Machine-learning estimates, not calculations

At the surrogate DFT-HSE06 level, a Ti–Fe defect pair (Ti_Hf–Fe_i) in hafnium dioxide [Pca2_1, #29] shows an E_bind (energy released on pairing) for Ti_Hf^{×} + Fe_i^{×} ⇌ (Ti_Hf-Fe_i)^{×} of 0.61 eV.